Surrogate-model predictions

{"compound": "monoclinic Ga2O3", "system": "nearest-neighbor Sc(Ga)–Si(Ga) pair", "method": "ML-HSE06 hybrid DFT", "binding energy (positive if they attract) (Sc_Ga(0) + Si_Ga(+1) → Sc_Ga–Si_Ga(+1)) [eV]": 0.07}
{"compound": "4H-CSi", "system": "nearest-neighbor Bi(C)–Ge(Si) pair", "method": "ML-estimated HSE06 hybrid DFT", "binding energy (positive if they attract) (Bi_C(+2) + Ge_Si(0) → Bi_C–Ge_Si(+2)) [eV]": -0.06}
{"compound": "monoclinic ordered Hf0.5Zr0.5O2", "space_group": "Pc", "system": "nearest-neighbor B(Hf)–Na(Zr) pair, ordered alloy", "method": "ML-predicted HSE06 hybrid DFT", "remark": "shallow levels aren't counted", "transition level above valence band (0/-1) [eV]": 1.11}
{"compound": "HfO2", "space_group": "Pca21", "system": "Re migration by the interstitial mechanism, polar orthorhombic, charge +3", "method": "surrogate r2SCAN meta-GGA", "migration barrier [eV]": 2.61}
{"compound": "quartz (O2Si)", "space_group": "P3_221", "system": "nearest-neighbor P(Si)–Te(O) pair", "method": "ML-HSE06 hybrid DFT", "remark": "shallow levels aren't counted", "transition level above valence band (+1/-1) [eV]": 5.43}
{"compound": "OZn", "system": "nearest-neighbor Cu(Zn)–Ni(Zn) pair", "method": "ML-predicted HSE06 hybrid DFT", "binding energy (positive if they attract) (Cu_Zn(0) + Ni_Zn(+1) → Cu_Zn–Ni_Zn(+1)) [eV]": 0.2}
{"compound": "monoclinic O2Zr", "space_group": "P2_1/c", "system": "nearest-neighbor W(Zr)–Ni(i) pair", "method": "ML-estimated HSE06 hybrid DFT", "remark": "shallow levels aren't counted", "transition level above valence band (+4/+3) [eV]": 1.81}
{"compound": "α-Al2O3", "system": "nearest-neighbor S(O)–H(i) pair", "method": "ML-HSE06 hybrid DFT", "remark": "shallow levels aren't counted", "transition level below conduction band (+1/-1) [eV]": 2.36}